Formula & Space group & Case & Functional & Result \\
\hline
(1 1 0) Al$_{2}$Co$_{2}$Ni$_{3}$Ag$_{3}$Pt$_{2}$ surface & P$\bar{1}$, No. 2 & - & ML-r²SCAN & r2SCAN E$_{ad}$(H$_{2}$O) -0.5 eV \\
(0 0 1) Sc$_{12}$VAl$_{3}$ surface & P4/mmm, No. 123 & - & ML-RPBE & ΔE_CO* (RPBE) -3.4 eV \\
(1 1 1) FePdPt$_{2}$ surface & P4/mmm, No. 123 & - & ML-RPBE & RPBE-calculated nitrogen adsorption energy ΔE_N* 0.7 eV \\
(0 0 1) RhPdAl$_{2}$ surface & P4/mmm, No. 123 & - & an ML model of the study of adsorption in HSE06 (starting from r2SCAN's structures) & HSE06 adsorption energy of NH$_{3}$ -0.8 eV \\
(11$\bar{2}$3) SrHf$_{4}$S$_{8}$ surface & R$\bar{3}$m, No. 166 & - & an ML model of the study of adsorption in HSE06 (starting from r2SCAN+rVV10's structures) & adsorption energy E$_{ads}$ of O at the HSE06 level -0.4 eV \\
(0 1 0) CsBiO$_{2}$ surface & C2/c, No. 15 & - & an ML model of the study of adsorption in HSE06+D4 (starting from r2SCAN's structures) & E$_{ads}$ of CO (HSE06+D4) -0.5 eV \\
(0 1 0) ordered Ga$_{0.4}$Al$_{0.6}$As surface & Pmn2$_{1}$, No. 31 & - & an ML model of the study of adsorption in HSE06 (starting from r2SCAN's structures) & adsorption energy E$_{ads}$ of S at the HSE06 level 0.2 eV \\
(0 1 0) Hf$_{15}$MgSc$_{3}$V$_{5}$ surface & Amm2, No. 38 & - & ML-r²SCAN & r2SCAN E$_{ad}$(OH) -2.7 eV \\
(1 1 0) Ta$_{4}$MoPt surface & P4/mmm, No. 123 & - & an ML model of the study of adsorption in HSE06+D4 (starting from r2SCAN's structures) & E$_{ads}$(S) from HSE06+D4 -3.7 eV \\
(0 0 1) LiTa$_{2}$Bi$_{2}$O$_{6}$ surface & P4/mmm, No. 123 & - & ML-RPBE & RPBE-calculated carbon adsorption energy ΔE_C* 3.9 eV \\
(1 0 $\bar{1}$) V$_{3}$Te$_{2}$S$_{2}$ surface & C2/m, No. 12 & - & an ML model of the study of adsorption in HSE06 (starting from r2SCAN's structures) & HSE06 adsorption energy of OH 0.2 eV \\
(0001) V$_{6}$C$_{5}$ surface & P3$_{1}$12, No. 151 & - & ML-RPBE & ΔE_CO* (RPBE) -1.9 eV \\
YIr & Cmcm & (010) surface & ML-RPBE & ΔE_OH* (RPBE) -1.2 eV \\
(0 0 1) Ag$_{2}$UO$_{4}$ surface & Pnnm, No. 58 & - & ML-r²SCAN & energy of fluorine adsorption with the regularized-restored SCAN (r²SCAN) functional 1.0 eV \\
(0 1 2) TaRhGe surface & Pnma, No. 62 & - & an ML model of the study of adsorption in HSE06 (starting from r2SCAN+rVV10's structures) & adsorption energy E$_{ads}$ of H at the HSE06 level -0.9 eV \\
(1 1 1) ZrGe surface & Cmcm, No. 63 & - & ML-RPBE & RPBE-calculated nitrogen adsorption energy ΔE_N* -0.5 eV \\
(0 0 1) Y$_{6}$Zn$_{5}$ surface & Immm, No. 71 & - & an ML model of the study of adsorption in HSE06+D4 (starting from r2SCAN's structures) & E$_{ads}$(F) from HSE06+D4 -3.2 eV \\
ScTaN2 & Amm2 & (131) surface & ML-RPBE & ΔE_NH$_{2}$* (RPBE) -1.4 eV \\
LuCo3O6 & R-3 & (11-20) surface & an ML model of the study of adsorption in HSE06+D4 (starting from r2SCAN's structures) & E$_{ads}$ of CO (HSE06+D4) -1.7 eV \\
(1 1 3) FeCo$_{3}$Ga$_{4}$ surface & P4/mmm, No. 123 & - & an ML model of the study of adsorption in HSE06 (starting from r2SCAN's structures) & adsorption energy E$_{ads}$ of S at the HSE06 level -1.9 eV \\
(1 0 2) SmAuAs$_{2}$ surface & P4/nmm, No. 129 & - & ML-RPBE & RPBE-calculated hydrogen adsorption energy ΔE_H* 0.0 eV \\
CsSi6Se7 & R-3 & (10-11) surface & ML-r²SCAN & energy of oxygen adsorption with the regularized-restored SCAN (r²SCAN) functional -0.8 eV \\
(0 0 1) HfCuHg surface & Pnma, No. 62 & - & an ML model of the study of adsorption in HSE06+D4 (starting from r2SCAN's structures) & E$_{ads}$(Cl) from HSE06+D4 -2.0 eV \\
(1 0 0) HfN surface & Fm$\bar{3}$m, No. 225 & - & ML-RPBE & ΔE_CH$_{3}$* (RPBE) 0.3 eV \\
(1 1 0) BaV$_{4}$O$_{11}$ surface & Cmc2$_{1}$, No. 36 & - & ML-r²SCAN & energy of oxygen adsorption with the regularized-restored SCAN (r²SCAN) functional 3.2 eV \\
Ni15MgZn4 & P4/mmm & (115) surface & ML-RPBE & RPBE-calculated nitrogen adsorption energy ΔE_N* -0.3 eV \\
(0 0 1) NaSmPr$_{6}$Ag$_{2}$Si$_{2}$ surface & Amm2, No. 38 & - & ML-BEEF-vdW, on RPBE's structures & E$_{ads}$ of CO (BEEF-vdW) -1.8 eV \\
CaZn10Ga2 & Fmmm & (101) surface & ML-r²SCAN & energy of hydrogen adsorption with the regularized-restored SCAN (r²SCAN) functional -0.1 eV \\
(0 0 1) V$_{3}$Se$_{2}$ surface & I4/mmm, No. 139 & - & ML-r²SCAN & r2SCAN E$_{ad}$(OH) 1.5 eV \\
(2 0 $\bar{1}$) Zr$_{4}$TiTe$_{8}$ surface & C2/m, No. 12 & - & ML-BEEF-vdW, on RPBE's structures & BEEF-vdW oxygen adsorption energy E$_{ads}$ -1.0 eV \\
CeSi3 & Pm-3m & (111) surface & ML-RPBE & ΔE_OH* (RPBE) -1.0 eV \\
NiZn4S5 & P-4m2 & (001) surface & an ML model of the study of adsorption in HSE06 (starting from r2SCAN+rVV10's structures) & HSE06 adsorption energy of CO -0.4 eV \\